A fitted model's guesses for materials that may not exist:

ML-r²SCAN run on Cd₄N₄Ta [No. 2] finished: estimated bandgap energy = 0.0 eV
ML-r2SCAN+rVV10 with HSE06 band edges run on Pbca HfO2(011) on P63/mmc WSe2(0001) finished: E_v(HfO₂) - E_v(WSe₂) = -2.0 eV
ML-r2SCAN+rVV10 run on AgMg(110) on β-gallia-structured Al₂O₃(100) (remark: this method failed a lab check) finished: work of separation = 0.5 J/m²
ML-r²SCAN run on Ca₃Cu₆Mn₂MoPd₂₇ [No. 2] finished: bulk resistivity at room temperature = 29 μΩ·cm
ML-r2SCAN+U and PBEsol+U run on FeLi₃O₆ [No. 182] finished: static relative permittivity = 16
ML-r²SCAN run on MgN₂Ni₆Zn [No. 216] finished: modulus of elasticity in shear = 67 GPa
ML-r2SCAN+rVV10 run on CuZn(110) on SnO₂(110) (remark: this method failed a lab check) finished: work of separation = 1.5 J/m²
ML-r2SCAN+U and HSE06 run on GeO₃V [No. 99] finished: static relative permittivity = 12